Estimates, from a fitted model

Chapter 3 focuses on SnH9C6I3N5, with an ML-estimated work function of 4.8 electron volts.